Surrogate-model predictions

monoclinic ZrO₂, B_Zr–Hf_Zr complex by estimated hybrid DFT (HSE06) -> E_bind (isolated defects minus complex) for (B_Zr-Hf_Zr)× from B_Zr× + Hf_Zr× 0 eV
diamond cubic Si (space group Fd-3m), N on Si's site next to Pd on Si's site by estimated hybrid DFT (HSE06) -> E_bind (isolated defects minus complex) for neutral pair from neutral constituents 1.55 eV
α-quartz SiO₂, Al_Si–Nᵢ complex by estimated hybrid DFT (HSE06) -> E_bind (isolated defects minus complex) for (Al_Si-Nᵢ)• from Al_Si× + Nᵢ• 2.28 eV
cubic Sc2O3 (space group Ia-3), C on O's site next to Mg on Sc's site by surrogate hybrid DFT (HSE06) -> E_bind (isolated defects minus complex) for E_F = E_v + E_g/2 1.89 eV
zinc-blende GaAs (space group F-43m), Br on As's site next to a vacancy of As by surrogate hybrid DFT (HSE06) -> E_bind (isolated defects minus complex) for (Br_As-V_As)••• from Br_As•• + V_As• -0.14 eV
α-Al₂O₃ (space group #167), Be_Al–Ti_Al complex by surrogate hybrid DFT (HSE06) -> E_bind (isolated defects minus complex) for neutral pair from neutral constituents 3.66 eV
4H-SiC (space group #186), Ga_C–Ge_Si complex by ML-estimated hybrid DFT (HSE06) -> E_bind (isolated defects minus complex) for (Ga_C-Ge_Si)•• from Ga_C•• + Ge_Si× 0.12 eV
zinc-blende Si₀.₅Ge₀.₅, Se_Si–Cuᵢ complex, modeled as an ordered alloy by estimated hybrid DFT (HSE06) -> E_bind (isolated defects minus complex) for (Se_Si-Cuᵢ)• from Se_Si× + Cuᵢ• 0.6 eV